Estimated by a model fitted to DFT

P-6m2 MoP(0001)/P6/mmm AlB2(10-11) interface | ML-r2SCAN+rVV10 | work per unit area to separate the interface into two free surfaces: 4.86 J m⁻²
P63/m PrBr3(10-11) on Fm-3m BaO(100) | ML-r2SCAN+rVV10 | work per unit area to separate the interface into two free surfaces: 0.26 J m⁻²
Fm-3m Au(110)/Fm-3m Co(110) interface | ML-r2SCAN+rVV10 | work per unit area to separate the interface into two free surfaces: 3.03 J m⁻²
SrVO3(110) with a Sr(111) overlayer | ML-r2SCAN+rVV10 (remark: this method has passed no lab check, and failed one on pairs that react) | reversible work per unit area to separate the interface into two free surfaces: 1.51 J m⁻²
Cmcm SrSn(010)/I-42d MgGeAs2(110) interface | ML-r2SCAN+rVV10 (remark: this method failed a lab check: work of separation) | work per unit area to separate the interface into two free surfaces: 0.84 J m⁻²
F-43m ScPdSb(110)/Cmcm La3TaO7(001) interface | ML-r2SCAN+rVV10 | work per unit area to separate the interface into two free surfaces: 1.45 J m⁻²
R-3m Bi(01-12) on Pnma BaH2(100) | ML-r2SCAN+rVV10 (remark: this method failed a lab check: work of separation) | work per unit area to separate the interface into two free surfaces: 0.61 J m⁻²
R-3m Ge4As2Te7(0001)/P41212 SiO2(001) interface | ML-r2SCAN+rVV10 | work per unit area to separate the interface into two free surfaces: 0.65 J m⁻²
K(110) on ZrN(001) (rock salt structure) | ML-r2SCAN+rVV10 (remark: this method has passed no lab check, and failed one on pairs that react) | reversible work per unit area to separate the interface into two free surfaces: 0.54 J m⁻²
R-3c MgCO3(10-14)/I4/mmm Na2HgO2(001) interface | ML-r2SCAN+rVV10 | work per unit area to separate the interface into two free surfaces: 0.31 J m⁻²
Ta-terminated TaB2(0001) with a Li(110) overlayer | ML-r2SCAN+rVV10 (remark: this method has passed no lab check, and failed one on pairs that react) | reversible work per unit area to separate the interface into two free surfaces: 2.42 J m⁻²
Fm-3m LaH2(111) on P21/c BaO2H2(001) | ML-r2SCAN+rVV10 (remark: this method failed a lab check: work of separation) | work per unit area to separate the interface into two free surfaces: 0.99 J m⁻²
R-3m Ti5Al2C3(0001)/P-3m1 Pr2O2Se(0001) interface | ML-r2SCAN+rVV10 (remark: this method failed a lab check: work of separation) | work per unit area to separate the interface into two free surfaces: 2.25 J m⁻²
Im-3m Na(110)/Pm-3m ThRh3(111) interface | ML-r2SCAN+rVV10 | work per unit area to separate the interface into two free surfaces: 1.4 J m⁻²
YTaO4(010) with a Zr(0001) overlayer | ML-r2SCAN+rVV10 (remark: this method failed a lab check: a work of adhesion's change between two substrates) | reversible work per unit area to separate the interface into two free surfaces: 1.7 J m⁻²
Fm-3m TaC(100)/R-3m Bi4Te3(01-15) interface | ML-r2SCAN+rVV10 (remark: this method failed a lab check: work of separation) | work per unit area to separate the interface into two free surfaces: 1 J m⁻²